Machine-learning estimates, not calculations

Pbcm TlF(100) on P21/m ZrS3(001) by ML-r2SCAN+rVV10 => work of separation per unit area 0.27 J/m^2
R-3m Ba2NF(10-14) with a Fm-3m Pd(100) overlayer by ML-r2SCAN+rVV10 (remark: this method failed a lab check: work of separation) => work of separation per unit area 1.73 J/m^2